compound	symmetry	system	method	remark	result
HfO16Sn7(011) surface	Immm	-	ML-r²SCAN	-	surface energy σ 1.5 J m⁻²
B3InO9Sr3	R-3	temperature: 300 K	ML-r²SCAN	-	monoisotopic lattice thermal conductivity 1.8 W/(m K)
NaPuHfNi3O8	Cmcm	-	ML-r2SCAN+U	-	predicted band gap E_g 1.0 eV
MgNp2Se6Tl3	C2/m	-	ML-r2SCAN+rVV10	-	predicted band gap E_g 0.5 eV
amorphous MoNbAl (atomic ratio Mo:Nb:Al = 74:15:11)	-	-	ML-r²SCAN	a learned potential made the glass	material density 8.9 g/cm³
AlGa7N8	Cm	N-on-Ga antisite (NGa)	ML-HSE06	further charges may be stable	acceptor level (0/-) above E_v 2.4 eV
As2Fe	Pnnm	Bi substituting for As (BiAs), Δμ at the growth limit of lowest defect ΔH_f	ML-r2SCAN with HSE06 band edges	further charges may be stable	midgap formation energy 1.4 eV
junction between Hg0.5Mg0.5Te and Cd0.875Mg0.125Se0.1875Te0.8125, coherently strained to (001)-oriented CdTe	-	-	ML-HSE06 + spin-orbit coupling	this method failed a lab check	valence band step from Cd0.875Mg0.125Se0.1875Te0.8125 to Hg0.5Mg0.5Te 0.1 eV
Co(H2AsO2)Cl·H2O	Pbca	-	ML-HSE06	-	predicted band gap E_g 4.7 eV
NbO3Y	Pnma	neutral O monovacancy (VO), at the O-rich extreme	ML-r2SCAN+U	-	energy of formation 6.2 eV
PtS4Sc2	C2/c	-	ML-r2SCAN+rVV10	-	heat of formation -1.6 eV atom⁻¹
amorphous Ge15Ga9Se76	-	-	ML-HSE06	a learned potential made the glass	predicted band gap (tail states excluded) 2.1 eV
CrKS2(10-11) surface	R-3m	from the bulk band edges	ML-HSE06	-	E_vac − E_VBM 4.3 eV
Co4Cr2O9	P321	-	ML-r2SCAN+U	-	B_0 239 GPa
junction between K0.5Ag0.5TaO3 and KTa0.25Nb0.75O3, coherently strained to (001)-oriented SrSnO3	-	-	an ML model of a dielectric-dependent hybrid + spin-orbit coupling	this method failed a lab check	valence band step from KTa0.25Nb0.75O3 to K0.5Ag0.5TaO3 0.0 eV
Cs3Y2BiTe6	C2/m	at 300 K	ML-r2SCAN+rVV10	-	monoisotopic lattice thermal conductivity 1.1 W/(m K)
B9Cd2N9	P2/m	neutral N monovacancy (VN), at the N-rich extreme	ML-r²SCAN	-	energy of formation 6.7 eV
Ir3Pt4Si13As	R3	-	ML-r²SCAN	-	G 60 GPa
monolayer WSi2N4 on Rh(111)	-	-	ML-r2SCAN+rVV10 with HSE06 band edges	this method failed a lab check	electron barrier height 1.4 eV
amorphous Hf–Ta–Si–O (15.7 at.% Hf, 11.9 at.% Ta, 3.8 at.% Si and 68.7 at.% O)	-	-	ML-r2SCAN with HSE06's shift	a learned potential made the glass; this method failed a lab check	predicted optical band gap E_g from the Tauc plot 5.0 eV
crystalline ScTa/a-HfO2 interface	-	-	ML-r²SCAN	a learned potential made the glass; this method failed a lab check	EWF 3.5 eV
C6Hf3Ta7(01-18) surface	R-3m	-	ML-r²SCAN	-	electron work function 3.8 eV
FNa2O3P	P1	-	ML-r²SCAN	-	ε_∞ 2.1
ErFHO4V(001) surface	P-1	-	ML-RPBE	-	DFT-RPBE adsorption energy E_ads of O 3.4 eV